Surrogate-model predictions for known or invented materials (not calculations)

When amorphous ZrFe (atomic ratio Zr:Fe = 51:49) is calculated with ML-r2SCAN (remark: a learned potential made the glass), the formation energy is 0.09 eV/atom.

We ran ML-r2SCAN+rVV10 on the Ge2O7Sc5SnSr4(113) surface in P4/mmm and found that its work function is 2.65 eV.

When magnesium calcium selenide (Mg3Ca2Se5) in I-4m2 is calculated with ML-r2SCAN and r2SCAN+rVV10, the electronic permittivity is 4.76.

We ran ML-HSE06 on potassium actinium yttrium selenide (K3AcY2Se6) in C2/m and found that its predicted band gap is 3.01 eV.